Estimates for ideal, clean interfaces

Zr(0001) on ScN(001) (rock salt structure) / surrogate r2SCAN+rVV10 (remark: this method failed its lab check) / ideal work of separation (W_sep): 2.27 J/m2
AlN(10-10) (P6_3mc) with a MgSiN2(010) (Pna2_1) overlayer / surrogate r2SCAN+rVV10 / separation work: 1.96 J/m2
NiSi(011) (Pnma) with a Cr3C(001) (Pnma) overlayer / surrogate r2SCAN+rVV10 / separation work: 5.05 J/m2
I-42d ZnGeP2(100) on Fd-3m La2Sn2O7(100) / surrogate r2SCAN+rVV10 / separation work: 2.85 J/m2